# Surrogate-model predictions for materials that may not exist

fluorite-structured ThO₂ (110)/Au (111) interface by ML-r²SCAN+rVV10 (remark: this method failed a lab check) -> work of separation 0.81 J/m²